ML-r²SCAN predicts that Co7 Ti2 (112̄0) (P3̄1m, No. 162) has an electron work function of 4.34 eV.
ML-r²SCAN gives the La–Ga exchange defect in Ga2 La1 Sc1 Zn2 (P3̄m1, No. 164) (charge: 0) an E_f (close antisite pair) of 3.76 eV.
ML-r²SCAN predicts that AuSb₂ deposited on Si(111) has an interface energy per unit area of 0.59 J/m2.
ML-r2SCAN+rVV10 with HSE06 band edges predicts that Sr₂TiO₄(001) (I4/mmm) with a TiAlN₂(001) (P4/mmm) [rock salt (100)] overlayer (remark: this method failed a lab check) has a Schottky barrier height for electrons of -0.06 eV.
ML-r²SCAN gives Ba5 Be1 Co3 H21 (P3̄m1, No. 164) a CBM effective mass of 1.61 m0.
ML-r²SCAN predicts that the (114) surface of Na6ZrO5 (I4mm) has an E_surf of 0.65 J/m2.
ML-HSE06 gives C4H6ZnZr3O6 (P-1) an estimated band gap E_g of 3.97 eV.
ML-r2SCAN+rVV10 predicts that a film of W₂C(010) (Pbcn) on CuAl₂(110) (I4/mcm) (remark: this method failed a lab check) has a work of separation W_sep of 4.03 J/m2.
ML-r2SCAN+rVV10 with HSE06 band edges predicts that a PbS(100) (Fm3̄m)/Cs₂ZrCl₆(110) (Fm3̄m) junction has an E_v(film) - E_v(substrate) of 3.86 eV.
ML-r2SCAN+rVV10 predicts that a film of BiI₃(0001) (R3̄) on Ca₄As₂O(001) (I4/mmm) (remark: this method failed a lab check) has a work of separation W_sep of 0.41 J/m2.
ML-HSE06+SOC predicts that the interface of Al₀.₇₅Ga₀.₂₅As₀.₈₁₂₅P₀.₁₈₇₅ with In₀.₁₂₅Al₀.₈₇₅As₀.₄₃₇₅Sb₀.₅₆₂₅ on a (001) InAs substrate (remark: this method failed a lab check) has an E_v(first layer) - E_v(second layer) of -0.14 eV.
ML-r2SCAN+rVV10 with HSE06 band edges gives a LaOS(201) (Cmce)/BaWO₄(001) (I4₁/a) junction an E_v(film) - E_v(substrate) of 3.59 eV.
ML-r²SCAN predicts that AuSn on Ga2AsSb(110) has an interface energy per unit area of 0.48 J/m2.
ML-r2SCAN+rVV10 predicts that CoAl(110)/B-terminated ZrB₂(0001) (aluminium diboride structure) (remark: this method failed a lab check) has a work of separation W_sep of 4.75 J/m2.
ML-r²SCAN gives Ca2 Ga3 Zn2 (C2/m, No. 12) a plasma energy of 4.80 eV.
ML-r2SCAN, quasi-harmonic to first order predicts that Ti2Se3S (P-3m1) has an average linear CTE at room temperature (r2SCAN) of 18.6 ×10⁻⁶ K⁻¹.
ML-r²SCAN gives Ba1 Cd1 Cl1 Sb1 (P4/nmm, No. 129) an effective mass of holes of 0.50 m0.
ML-r2SCAN+rVV10 predicts that a film of Ti₅Al₂C₃(0001) (R3̄m) on AgScSe₂(101̄0) (P3̄m1) (remark: this method failed a lab check) has a work of separation W_sep of 2.85 J/m2.
ML-RPBE predicts that Ba2 Sn3 Zn1 (110) (Fmm2, No. 42) has a RPBE ΔE_ads(*C) of 3.65 eV.
ML-r2SCAN with HSE06 band edges gives a substitutional Co impurity at the Mg site in Mg6 S1 Se5 (C2/m, No. 12) (remark: further charges may be stable) a (+/0) thermodynamic transition level above the valence band edge of 0.37 eV.
ML-r²SCAN gives Cd2 Cl7 Na3 (Fdd2, No. 43) an enthalpy of formation of -1.72 eV atom⁻¹.
ML-r²SCAN predicts that Cr3 Hf2 Si1 (R3̄m, No. 166) has an enthalpy of formation of -0.20 eV atom⁻¹.
ML-r2SCAN+rVV10 with HSE06 band edges gives CsPbCl₃(100) (Pm3̄m) with an YSi₂(101̄0) (P6/mmm) overlayer (remark: this method failed a lab check) a Schottky barrier height for electrons of 0.84 eV.
ML-r²SCAN predicts that C2 Ca2 Cr1 N2 Zr1 (P6₃/mmc, No. 194) has a bulk modulus of 161 GPa.
ML-r²SCAN gives C1 La1 Rh3 (P312, No. 149) a plasma energy of 2.55 eV.
ML-HSE06+SOC gives the interface of Cd₀.₈₁₂₅Zn₀.₁₈₇₅Se with GaSb₀.₆₈₇₅As₀.₃₁₂₅ on a (001) GaSb substrate (remark: this method failed a lab check) an E_v(first layer) - E_v(second layer) of -1.32 eV.
ML-r2SCAN+rVV10 predicts that amorphous Si64P21B11Ba4 oxide (remark: a learned potential made the glass) has a modulus of elasticity of 52.6 GPa.
ML-r2SCAN+rVV10 predicts that amorphous Ge63Zr19Ti10Si8 oxide (remark: a learned potential made the glass) has an energy of formation of -2.31 eV atom⁻¹.
ML-r²SCAN gives C2 Mo1 V1 (111) (Amm2, No. 38) a H adsorption energy (r2SCAN) of -0.45 eV.
ML-r2SCAN+rVV10 with HSE06 band edges predicts that NdScO₃(100) (Pnma) with an In(001) (I4/mmm) overlayer (remark: this method failed a lab check; 4f levels left out) has a Schottky barrier height for electrons of 2.23 eV.
ML-r²SCAN gives a (101̄1) slab of Ta₅Si₃ (pentatantalum trisilicide) (P6₃/mcm, No. 193) an electron work function of 4.04 eV.
ML-HSE06 gives C₁₇H₂₁NO (C2/c, No. 15) an estimated band gap E_g of 4.53 eV.